To the reader: each result here is what a machine-learned model estimates the named functional would give, not a calculation or measurement. Some random noise has been added.

What does ML-predicted hybrid DFT (HSE06) give for the interstitial detachment energy (cost of moving the added interstitial far from the cluster, all species neutral) of aluminum at an interstitial site added to a cluster of three Sn substituted next to a vacancy in diamond cubic Si (Fd-3m, #227)? 3.6 eV.
[ML-predicted hybrid DFT (HSE06)] The attachment energy (one extra neutral interstitial joining a neutral cluster, positive if bound) for the defect in diamond cubic Si (Fd-3m) made by adding the Ru_i defect to a dopant-vacancy complex of composition NV is 3.63 eV.
The binding energy (positive if they attract) (between neutral defects) for the ruthenium–aluminum complex (Ru_Ge–Al_i) in zinc-blende SiGe (compositionally ordered alloy), according to ML-predicted hybrid DFT (HSE06), is about 2.57 eV.
Within ML-predicted hybrid DFT (HSE06), the interstitial detachment energy (cost of moving the added interstitial far from the cluster, all species neutral) for an interstitial iron atom trapped by the Ga3V cluster in α-germanium comes to 2.5 eV.
The entry for Se on Si's site next to interstitial H in zinc-blende SiGe (F-43m, an ordered alloy) records the ML-predicted hybrid DFT (HSE06) pairing energy (isolated defects minus complex) for neutral defects as 1.26 eV.
Here the attachment energy (one extra neutral interstitial joining a neutral cluster, positive if bound) for the Ni_i defect trapped by a vacancy whose nearest neighbours include three C in diamond cubic Si is given by ML-predicted hybrid DFT (HSE06) as about 2.6 eV.
Within the ML-predicted hybrid DFT (HSE06) approximation, the complex binding energy for neutral pair from neutral constituents (> 0 is attractive) for the tin-tantalum pair (Sn_Si–Ta_Ge) in zinc-blende SiGe (long-range-ordered alloy) takes the value 0.7 eV.
Method: ML-predicted hybrid DFT (HSE06); property: total binding energy (neutral cluster relative to all its separate neutral parts, positive if bound); structure: a vacancy decorated with one Sn and two N on adjacent substitutional sites in Ge; value: 3.82 eV.
Result for interstitial ruthenium added to a complex of one vacancy and three Mg on adjoining lattice sites in elemental silicon (Si), ML-predicted hybrid DFT (HSE06) level, interstitial detachment energy (cost of moving the added interstitial far from the cluster, all species neutral): 1.89 eV.
Here the total vacancy-dopant binding energy for a dopant-vacancy complex of composition B2BeV in diamond cubic silicon (Fd-3m) (remark: all defects neutral) is given by ML-predicted hybrid DFT (HSE06) as 2.7 eV.
At the ML-predicted hybrid DFT (HSE06) level, the stepwise interstitial binding energy for the sodium interstitial added to a complex of one vacancy and two As on adjoining lattice sites in Si-I (remark: all defects neutral) is 2.3 eV.
For a system consisting of the complex formed by a missing germanium atom and a cadmium atom occupying a germanium lattice site in zinc-blende Si₀.₅Ge₀.₅ (an ordered alloy), the ML-predicted hybrid DFT (HSE06) Eb for neutral defects (positive if bound) is 2.4 eV.
The short answer is that the ML-predicted hybrid DFT (HSE06) incremental binding energy (separate cluster and interstitial minus the combined complex, all neutral) for a single hafnium interstitial bound to a cluster of three In substituted next to a vacancy in diamond cubic silicon (Fd3̄m, cubic) is 1.96 eV.
Result for a single fluorine interstitial bound to a vacant site bordered by one Se in substitutional positions in Ge, ML-predicted hybrid DFT (HSE06) level, trapping energy (energy released when the neutral cluster binds one more neutral interstitial): 1.9 eV.
